Estimates, from a fitted model

# ML-estimated volume per atom [Å³/atom]; ML-estimated thermal conductivity [W/(m K)]; ML-estimated Debye temperature θ_D [kelvin]; ML-estimated Young's modulus [GPa]; ML-estimated shear modulus [GPa]
C$_{2}$Co$_{2}$F$_{5}$N$_{3}$: 12.88 2.70 330 55 22.0
NiNbCo2Sb0.6As1.4: 14.07 2.56 340 194 72
NaH$_{4}$C$_{3}$O$_{5}$Se: 11.01 1.62 290 27.6 10.8
CsNiC$_{3}$O$_{3}$N$_{3}$: 17.00 2.25 250 33.1 13.0
K$_{2}$BaCr$_{2}$O$_{8}$: 15.71 1.81 300 49.3 19.3
Ba$_{6}$Se$_{5}$Te: 36.6 2.88 200 56 22.2
As$_{5}$In$_{3}$K$_{7}$Se: 32.5 1.00 190 28.4 11.3
Bi4EuNi: 27.7 9.0 140 51 19.1
Sm1.6Nd0.4Pd2In (P4/mbm): 22.8 11.8 210 85 30.5
Ga$_{13}$Tl$_{3}$S$_{21}$: 22.9 1.10 260 53 20.5
Ge$_{3}$N$_{5}$Cl$_{4}$O$_{4}$: 20.2 2.10 200 18.9 7.6
RbEuIn3As: 30.8 1.15 160 37.3 14.9
Ba$_{5}$B$_{4}$Cl$_{6}$O$_{32}$: 13.83 2.03 310 45.7 18.1
CeV0.92P0.08O4: 14.41 3.08 410 122 45.5
NaZnLa$_{5}$N$_{2}$P$_{2}$O$_{6}$: 16.27 1.74 350 132 52
Cs$_{2}$TaAgSe$_{4}$ (Fddd): 35.2 0.57 120 17.1 6.6